# Approximate values from a learned model for materials that may not exist

Q: What does ML-r2SCAN+U give for iron niobium oxide (FeNb2O7) (space group P1)?
A: The hole effective mass mp* is 5.6 m0.

Task: estimate the ML-DFT (r2SCAN) result for Pd5B2 in contact with CdZnTe2 (110).
Answer: interface energy E_int 0.61 J m-2

Task: estimate the ML-r2SCAN+rVV10 result for the (101) surface of cobalt zirconium germanide (Co2ZrGe) (space group P4/mmm).
Answer: WF 4.11 eV

Q: What does ML-hybrid DFT (HSE06) give for the (110) surface of RhVO4 (rhodium vanadate) (space group C2/m) (from the bulk band edges)?
A: The IP is 7.03 eV.

Task: estimate the ML-DFT (LDA) result for K2CaCd2O4 (space group C2/m).
Answer: incompressibility 60 GPa

Q: What does ML-DFT (r2SCAN) give for SnSbO4F (space group Pnma)?
A: The CBM effective mass is 0.31 m0.

Task: estimate the ML-DFT (r2SCAN) result for Pb3Ba on amorphous HfO2 (remark: a learned potential made the glass; this method failed a lab check).
Answer: effective workfunction Φ_eff 3.41 eV

Task: estimate the ML-DD-RSH-CAM result for the Al_Sn defect in SnGeO4 (space group I4_1md) (remark: further charges may be stable).
Answer: (-/0) charge transition level above the VBM 1.74 eV

Q: What does ML-DFT (r2SCAN) give for TaPd3 in contact with AlP (001)?
A: The interface energy E_int is 0.70 J m-2.

Q: What does ML-r2SCAN+rVV10 give for a RhTe2 contact to ML WS2?
A: The ideal work of separation (unrelaxed) is 0.30 J m-2.

Task: estimate the ML-r2SCAN with HSE06 band edges result for the N_O defect in BaMoO6Se (space group P2_1/c) (remark: further charges may be stable).
Answer: (-/0) charge transition level above the VBM 1.99 eV

Q: What does ML-r2SCAN+rVV10 give for Cd2HgTe2Se (space group Cm)?
A: The E_f is -0.45 eV per atom.